compound & space group & case & method & result \\
\hline
Ga$_{3}$Nb$_{5}$ & I4/mcm, No. 140 & - & ML-r2SCAN meta-GGA & absorptive part of the interband relative permittivity at 1 eV 36.5 \\
CdLiS$_{3}$Tl & Cm, No. 8 & - & ML-r2SCAN+rVV10 shifted to the HSE06 gap & threshold energy for direct absorption of 1 per micrometer 2.01 eV \\
Zr12Co4BRh4 & Cmcm & - & ML-r2SCAN meta-GGA & reflectivity at 450 nm 52.1 % \\
AlCuO$_{3}$ & Fd$\bar{3}$m, No. 227 & - & ML-r2SCAN+U & site magnetic moment (max.) 1.13 Bohr magnetons \\
In3Ag2Dy & C2/m & - & ML-r2SCAN meta-GGA & root-mean-square Fermi velocity 6.25 ×10⁵ m/s \\
CuHfIn & Imma, No. 74 & - & ML-r2SCAN meta-GGA & density of states at the Fermi energy 0.571 per eV per atom \\
Pt$_{7}$ScSi$_{2}$Sn$_{5}$Zn & Cmmm, No. 65 & - & ML-r2SCAN meta-GGA & root-mean-square Fermi velocity 6.28 ×10⁵ m/s \\
RbSrScCl6 & P-31c & - & ML-r2SCAN meta-GGA & E$_{g}$ (r2SCAN, no SOC) 4.72 eV \\
Fr9ZnIn2Ga24 & Pmmm & at 300 K & ML-r2SCAN meta-GGA & median phonon MFP for thermal transport 17.6 nm \\
SiSn$_{2}$ & P4/nmm, No. 129 & - & ML-r2SCAN meta-GGA & calculated density 5.12 g/cm^3 \\
IrMnVZn & I$\bar{4}$m2, No. 119 & - & ML-r2SCAN meta-GGA & ħω of the lowest plasmon 15.8 eV \\
CaIn$_{11}$Ir & C2/m, No. 12 & - & ML-r2SCAN meta-GGA & bandgap calculated with spin–orbit coupling (SOC) 0.00 eV \\